ML-HSE06 with spin–orbit coupling gives the interface of In0.125Ga0.875As0.6875Sb0.3125 with In0.375Al0.625As0.75P0.25 grown on In0.5Al0.5As(001) (remark: this method failed a lab check) a hole barrier from the first layer into the second of 0.66 eV.

ML-r2SCAN+rVV10 with HSE06 band edges predicts that interstitial selenium (Se_i) in Ca4AgAsSe2 in I4/mmm (in the growth that favours it most) (remark: further charges may be stable) has a formation energy with Fermi level in mid gap of 2.42 eV.

ML-r²SCAN gives Ca2Sr2Au in P4/mmm a bulk modulus of 21.9 GPa.

ML-r2SCAN+rVV10 predicts that a-Si–Al–O–N (23.8 at.% Si, 17.3 at.% Al, 29.4 at.% O and 29.4 at.% N) (remark: a learned potential made the glass) has a formation energy of -2.05 eV/atom.